# Estimates from a network trained on simulations for materials that may not exist (not calculations)

La<sub>6</sub>Ta<sub>2</sub>Cr<sub>3</sub>N<sub>12</sub> (C2/c), paired La-on-N and N-on-La antisites, charge: 0
functional: ML-r2SCAN
antisite pair formation energy (nearby sites): 7.1 eV

Zr<sub>3</sub>AlN (Cmcm), paired Al-on-Zr and Zr-on-Al antisites, charge: 0
functional: ML-r2SCAN
antisite pair formation energy (nearby sites): 3.2 eV

SrAl (Fdd2), paired Al-on-Sr and Sr-on-Al antisites, charge: 0
functional: ML-r2SCAN
antisite pair formation energy (nearby sites): 2.5 eV

FeSb (F-43m), paired Fe-on-Sb and Sb-on-Fe antisites, charge: 0
functional: ML-r2SCAN
antisite pair formation energy (nearby sites): 3.2 eV

Nb<sub>2</sub>P<sub>3</sub> (C2/m), paired Nb-on-P and P-on-Nb antisites, charge: 0
functional: ML-r²SCAN+rVV10
antisite pair formation energy (nearby sites): 4.7 eV

Ba2YAg2 (P4/mbm), Ba and Y on each other's sites, charge: 0
functional: ML-r2SCAN
antisite pair formation energy (nearby sites): 0.2 eV

ZnSiO3 (Pnma), Si and Zn on each other's sites, charge: 0
functional: ML-r2SCAN
antisite pair formation energy (nearby sites): 2.5 eV

Nb<sub>5</sub>C<sub>4</sub>O (R-3m), paired Nb-on-C and C-on-Nb antisites, charge: 0
functional: ML-r2SCAN
antisite pair formation energy (nearby sites): 7.6 eV

LaNbVB6 (Amm2), La and B on each other's sites, charge: 0
functional: ML-r2SCAN
antisite pair formation energy (nearby sites): 8.4 eV

LaIrNb (Pnma), Nb and La on each other's sites, charge: 0
functional: ML-r2SCAN
antisite pair formation energy (nearby sites): 2.1 eV

SrAu<sub>3</sub>Ga<sub>4</sub> (P4/mmm), paired Au-on-Sr and Sr-on-Au antisites, charge: 0
functional: ML-r2SCAN
antisite pair formation energy (nearby sites): 2.8 eV

Nb<sub>3</sub>CrRu<sub>2</sub> (P4/mmm), paired Cr-on-Ru and Ru-on-Cr antisites, charge: 0
functional: ML-r2SCAN
antisite pair formation energy (nearby sites): -0.2 eV